These notes report only estimates from a machine-learned model of what the named methods would give, not calculations or measurements. Some random noise has been added.

With ML-hybrid DFT (HSE06), the association energy (neutral defects, isolated defects minus complex) for Ru on Si's site next to Sn on Si's site in diamond cubic Si (Fd-3m) is about -0.13 eV.
The Eb for neutral pair from neutral constituents (energy cost of separating the pair) obtained with ML-hybrid DFT (HSE06) for a nearest-neighbor Re_Si–B_i pair in silicon (Si) is 2.7 eV.
ML-hybrid DFT (HSE06) | Si-I containing scandium at an interstitial site attached to the vacancy-dopant cluster Sb3V (remark: all defects neutral) | interstitial-to-cluster binding energy | about 2.0 eV
The ML-hybrid DFT (HSE06) data give the binding energy (positive = bound) for neutral defects for the complex formed by Cr on the Ge site and P on the Si site in zinc-blende SiGe (an ordered alloy) as 2.2 eV.
For an extra molybdenum atom between lattice sites bound to a vacancy whose nearest neighbours include four N in diamond-cubic Ge (Fd-3m) (remark: all defects neutral), we find the ML-hybrid DFT (HSE06) interstitial trapping energy to be 1.69 eV.
Note on the Pt_Ge-Alᵢ associate in zincblende SiGe (F4̄3m, No. 216, compositionally ordered alloy): binding energy (energy cost of separating the pair) for neutral pair from neutral constituents with ML-hybrid DFT (HSE06) is 2.3 eV.
For a system consisting of Ca_Ge-As_Ge in zinc blende Si0.5Ge0.5 (ordered mixed crystal), the ML-hybrid DFT (HSE06) binding energy of the complex (neutral defects, > 0 is attractive) is 1.5 eV.
[ML-hybrid DFT (HSE06)] The binding energy of the added interstitial for a complex of one vacancy and one In on adjoining lattice sites in α-Ge with interstitial manganese attached (remark: all defects neutral) is about 3.0 eV.
At the ML-hybrid DFT (HSE06) level, the binding energy (positive if they attract) (between neutral defects) for interstitial tungsten neighboring substitutional sodium on the germanium site in zinc-blende SiGe (ordered mixed crystal) is 2.1 eV.
The ML-hybrid DFT (HSE06) functional places the pairing energy (> 0 is attractive) for neutral pair from neutral constituents for a defect pair of an interstitial Au atom and substitutional C in α-Ge at 0.60 eV.
For the nitrogen interstitial held at the Bi3V cluster in diamond cubic Si, the ML-hybrid DFT (HSE06) incremental binding energy (separate cluster and interstitial minus the combined complex, all neutral) is about 1.7 eV.
The ML-hybrid DFT (HSE06) result for the pairing energy (neutral defects, energy cost of separating the pair) of Ag in an interstitial position adjacent to a substitutional Al dopant (Ag$_\text{i}$–Al$_\text{Si}$) in diamond cubic Si (Fd$\bar{3}$m) is about 1.56 eV.
Turning to the Si2In2V complex in diamond-cubic germanium, the ML-hybrid DFT (HSE06) full dissociation energy (cost of separating the cluster into a vacancy and individual dopants, all neutral) amounts to about 1.9 eV.
For reference, the ML-hybrid DFT (HSE06) Eb (neutral pair from neutral constituents, positive means attraction) for the Mn_Ge-Cr_Si complex in zinc-blende Si₀.₅Ge₀.₅ (compositionally ordered alloy) is 2.35 eV.
Evaluating the binding energy (positive if they attract) (between neutral defects) for Mg on Si's site next to P on Si's site in diamond cubic Si (Fd-3m) with ML-hybrid DFT (HSE06) gives 2.34 eV.
Property: incremental interstitial binding energy; system: a vacancy decorated with four Bi on adjacent substitutional sites in diamond cubic silicon after capturing the H_i defect (remark: all defects neutral); ML-hybrid DFT (HSE06) value: about 0.6 eV.
ML-hybrid DFT (HSE06) trap binding energy (last interstitial only, all species neutral, positive if trapped) for the defect in elemental silicon made by adding one tantalum atom in an interstitial position to a vacancy decorated with two Ge on adjacent substitutional sites: about 3.09 eV.
Note that the ML-hybrid DFT (HSE06) neutral-interstitial binding energy for the Mo_i defect bound to a dopant-vacancy complex of composition Ga4V in silicon (Si) is 2.0 eV.
